Machine-learning estimates for real and hypothetical materials (not first-principles results)

Task: estimate the ML-r2SCAN result for Y₆HfScInN₆ [P4/mmm, no. 123].
Answer: shear modulus 97 GPa

Q: What does ML-HSE06 give for the (011̄) Gd₂Si₂Te₇ surface [P1̄, no. 2] (from the bulk band edges)?
A: The VBM depth below vacuum is 5.58 eV.

Q: What does ML-r2SCAN give for Zr₁₂Ti₄Zn₄InSn₃ [Pmmn, no. 59]?
A: The Drude plasma frequency calculated with r2SCAN is 1.98 eV.

Q: What does ML-r2SCAN give for the (130) surface of TlLa2CuS4 [Cmcm]?
A: The VBM depth below vacuum is 4.24 eV.